Properties predicted by machine learning for materials that may not exist (not calculations).

* Mg2SnSiAs4 in I-42m, (101) surface: ML-r²SCAN tensile surface stress averaged over directions 1.0 N/m
* La5Mg2 in C2/c, (110) surface: ML-r²SCAN tensile surface stress averaged over directions 0.5 N/m
* CRhZnSn in F-43m, no. 216, (1 0 0) facet: ML-r²SCAN tensile surface stress averaged over directions 1.4 N/m
* PbZn4SnO4 in P1, no. 1, (1 0 1) facet: ML-r²SCAN tensile surface stress averaged over directions 0.0 N/m
* La2Ni2Au in Immm, (011) surface: ML-r²SCAN tensile surface stress averaged over directions 1.4 N/m
* Hf3Ga in P6_3/mmc, no. 194, (10-11) facet: ML-r²SCAN tensile surface stress averaged over directions 2.0 N/m
* Ba2CoPtN in P4/mmm, no. 123, (1 1 2) facet: ML-r²SCAN tensile surface stress averaged over directions 0.8 N/m
* Ca2BN2Cl in Pnma, (210) surface: ML-r²SCAN tensile surface stress averaged over directions 0.3 N/m
* N4Co5Zn in P4/mmm, (101) surface: ML-r²SCAN tensile surface stress averaged over directions 1.3 N/m
* Rb2RuCl6 in C2/m, (11-1) surface: ML-r2SCAN+rVV10 tensile surface stress averaged over directions 0.1 N/m
* Zn2FeAl3O8 in R-3m, no. 166, (01-15) facet: ML-r2SCAN+U tensile surface stress averaged over directions 0.6 N/m
* LaCa3Al in P2_1/m, no. 11, (1 0 -1) facet: ML-r²SCAN tensile surface stress averaged over directions 0.4 N/m
* CaZn2(VO4)2 in C2/m, no. 12, (0 0 1) facet: ML-r²SCAN tensile surface stress averaged over directions 0.0 N/m
* NaBa3TaO6 in R-3c, (11-20) surface: ML-r²SCAN tensile surface stress averaged over directions 0.7 N/m
* Mg13Al3 in R-3c, no. 167, (11-20) facet: ML-r²SCAN tensile surface stress averaged over directions 0.8 N/m
* YSeF in P6_3/mmc, no. 194, (10-13) facet: ML-r²SCAN tensile surface stress averaged over directions 1.1 N/m